Surrogate-model predictions

P6/mmm HfB2(11-20) on P-6m2 WC(10-10) was studied in ML-estimated r2SCAN+rVV10, where its work of interfacial separation equals 4.48 J m⁻².
Within ML-estimated r2SCAN+rVV10, RuAl(111) [Pm-3m] on Se(10-10) [P3<sub>1</sub>21] (remark: this method failed a lab check: work of separation) is found to have a work of interfacial separation of 3.52 J m⁻².
Within ML-estimated r2SCAN+rVV10, VIr<sub>3</sub>(111) [Pm-3m] on LaZn(110) [Pm-3m] is found to have a work of interfacial separation of 3.58 J m⁻².
Au(001) on BiOCl(001) (matlockite structure) was studied in ML-estimated r2SCAN+rVV10 (remark: this method failed a lab check: a work of adhesion's change between two substrates), where its work of separation (WoS) equals 0.42 J m⁻².
Within ML-estimated r2SCAN+rVV10, TaS<sub>2</sub>(0001) [P6<sub>3</sub>/mmc] on Pt<sub>2</sub>Ge(10-10) [P-62m] is found to have a work of interfacial separation of 1.26 J m⁻².
Pm-3m YbPd(111) on R-3c Fe2O3(01-12) was studied in ML-estimated r2SCAN+rVV10 (remark: this method failed a lab check: work of separation), where its work of interfacial separation equals 2.1 J m⁻².
AlGaN<sub>2</sub>(100) [Pmc2<sub>1</sub>] [wurtzite (11-20)] on Rh<sub>2</sub>O<sub>3</sub>(100) [Pbcn] was studied in ML-estimated r2SCAN+rVV10, where its work of interfacial separation equals 3.79 J m⁻².
Within ML-estimated r2SCAN+rVV10, C2/m CuAl(10-1) on Pm-3m ScPt3(111) is found to have a work of interfacial separation of 3.61 J m⁻².
MgAl<sub>2</sub>O<sub>4</sub>(110) [Fd-3m] on NbFeSb(110) [F-43m] was studied in ML-estimated r2SCAN+rVV10, where its work of interfacial separation equals 2.04 J m⁻².
Within ML-estimated r2SCAN+rVV10, Pm-3m SrTl(110) on P4/mmm FePt(100) is found to have a work of interfacial separation of 2.57 J m⁻².
Hf(10-10) [P6<sub>3</sub>/mmc] on AgInO<sub>2</sub>(01-12) [R-3m] was studied in ML-estimated r2SCAN+rVV10 (remark: this method failed a lab check: work of separation), where its work of interfacial separation equals 3.4 J m⁻².
Within ML-estimated r2SCAN+rVV10, a Ce(111)/LaAlO<sub>3</sub>(11−20) (rhombohedral perovskite structure) stack (remark: this method failed a lab check: a work of adhesion's change between two substrates) is found to have a work of separation (WoS) of 1.85 J m⁻².
BaPd(111) [Cmcm] on MgBr<sub>2</sub>(0001) [P-3m1] was studied in ML-estimated r2SCAN+rVV10 (remark: this method failed a lab check: work of separation), where its work of interfacial separation equals 0.33 J m⁻².
Im-3m Cs(100) on Im-3m V(100) was studied in ML-estimated r2SCAN+rVV10, where its work of interfacial separation equals 0.67 J m⁻².
Within ML-estimated r2SCAN+rVV10, Pm-3m YPt3(100) on P-43m Cu3TaTe4(100) (remark: this method failed a lab check: work of separation) is found to have a work of interfacial separation of 1.6 J m⁻².
Within ML-estimated r2SCAN+rVV10, P6/mmm YSi2(11-20) on P-1 CaGe2O5(010) (remark: this method failed a lab check: work of separation) is found to have a work of interfacial separation of 0.75 J m⁻².
MgTe(10-10) [P6<sub>3</sub>mc] on SrS<sub>2</sub>(100) [I4/mcm] was studied in ML-estimated r2SCAN+rVV10, where its work of interfacial separation equals 0.49 J m⁻².
a Hf(0001)/Mo-terminated SrMoO<sub>3</sub>(001) (cubic perovskite structure) stack was studied in ML-estimated r2SCAN+rVV10 (remark: this method has passed no lab check, and failed one on pairs that react), where its work of separation (WoS) equals 3.79 J m⁻².
Within ML-estimated r2SCAN+rVV10, Ta<sub>2</sub>Si(101) [I4/mcm] on Ta<sub>2</sub>AlC(0001) [P6<sub>3</sub>/mmc] is found to have a work of interfacial separation of 4.8 J m⁻².
Within ML-estimated r2SCAN+rVV10, a Re(0001)/Ti<sub>2</sub>N(101) (anti-rutile structure) stack (remark: this method has passed no lab check, and failed one on pairs that react) is found to have a work of separation (WoS) of 3.87 J m⁻².
Within ML-estimated r2SCAN+rVV10, CuAlS<sub>2</sub>(110) [I-42d] on LuNiSb(110) [F-43m] is found to have a work of interfacial separation of 1.32 J m⁻².
Within ML-estimated r2SCAN+rVV10, Fm-3m PaAs(100) on P4/mmm SrNb4O6(001) is found to have a work of interfacial separation of 2.2 J m⁻².
Within ML-estimated r2SCAN+rVV10, AuSn(0001) [P6<sub>3</sub>/mmc] on ThRh<sub>3</sub>(111) [Pm-3m] is found to have a work of interfacial separation of 2.69 J m⁻².
Within ML-estimated r2SCAN+rVV10, Zr<sub>3</sub>Si(100) [P4<sub>2</sub>/n] on BiOI(001) [P4/nmm] (remark: this method failed a lab check: work of separation) is found to have a work of interfacial separation of 1.03 J m⁻².